Approximate values: calculated results with some random noise added.

The table lists the approximate DFT (r2SCAN) migration energy (Em) for three-dimensional transport for Ar migration by the interstitial mechanism in Cu2O (Pn-3m, cuprite, charge 0) as about 0.80 eV.
Approximate DFT (r2SCAN) predicts the change in the band discontinuities ΔEv and ΔEc (In₀.₅Al₀.₅As minus InP) for the Sc-for-Al or Sc-for-In substitution at the heterointerface of In₀.₅Al₀.₅As on (001)-oriented InP (1.43×10¹⁴ per cm²) to be 0.00 eV.
Using approximate r2SCAN with HSE06 band edges, we find that the barrier height ΦBp for the AuGa₂/InAs(001) interface (remark: this method failed a lab check: a barrier's change between two contacts on one III–V crystal; this method failed a lab check: a barrier's change between two nitrides or other such compounds on Si or Ge) is 1.0 eV.
The value we adopt for the approximate DFT (r2SCAN) pair binding energy for F(O)⁰ + Ti(Hf)⁻ → (F(O)-Ti(Hf))⁻ (positive = bound) of F on O's site next to Ti on Hf's site in HfSiO4 (I41/amd) is 1.59 eV.
[approximate hybrid DFT (HSE06)] The migration energy (Em) parallel to [0 0 1] for manganese diffusing interstitially in rutile titania (3+ charge state, unpaired electrons: 4) is 0.78 eV.
[approximate r2SCAN (VASP, relaxed)] The segregation energy E_seg from the bulk for Al substituting for Si in plane 4 (site 6, 4 Si neighbors) at the a-Ti₀.₅₀Si₀.₅₀/Si interface, wide sample 6 is about -0.4 eV.
For the E_rel (Si site, Si₀.₇₅Ge₀.₂₅ atomic layer 2, main interface site = 0) for Ga_Ge or Ga_Si at the interface between Si and the Si₀.₇₅Ge₀.₂₅(001) substrate (1.66×10¹⁴ per cm²) (remark: the alloy is an ordered stand-in), the approximate hybrid DFT (HSE06) value is about 0.03 eV.
Q: What is the approximate DFT (r2SCAN) (0/+) donor level above the valence band for a Fe(Ga)-Beᵢ pair in wurtzite gallium(III) nitride (P6₃mc, #186)? A: 2.26 eV.
Next is the B-for-Al or B-for-Ga substitution at the heterointerface of Al₀.₂₅Ga₀.₇₅N on (0001)-oriented GaN (2.85×10¹⁴ per cm²), where approximate DFT (r2SCAN) puts the site energy when replacing gallium in the interior of GaN, with the main interface site taken as zero at about 0.11 eV.
The approximate DFT (r2SCAN) data give the migration energy (Em) for three-dimensional transport for iron diffusing interstitially in zinc-blende boron arsenide (neutral charge state, unpaired electrons: 2) as about 1.66 eV.
Evaluating the electron Schottky barrier shift ΔφBn for the As impurity with 2 titanium and 4 silicon neighbours in a cavity of the amorphous Ti₀.₅₀Si₀.₅₀ overlayer contacting the Si substrate (site 2 of wide sample 7) with approximate HSE06 with spin–orbit coupling gives about 0.02 eV.
The lowest site segregation energy ΔE_seg for Se-doped Rh at 900 K, according to approximate DFT (r2SCAN), is about -1.5 eV.
In this work, the energy to transfer the dopant from the In₀.₅Ga₀.₅P interior to the interface for B substituting for Al, Ga or In at the In₀.₅Al₀.₅P/In₀.₅Ga₀.₅P(001) interface (1.55×10¹⁴ per cm²) at the approximate hybrid DFT (HSE06) level is about 0.05 eV.
Entry for Al on Sc's site next to a vacancy of O in cubic Sc2O3 (Ia-3): approximate DFT (r2SCAN) lowest energy found at a separation of 4.18 Å relative to the nearest-neighbor pair (charge state +2) = 1.0 eV.
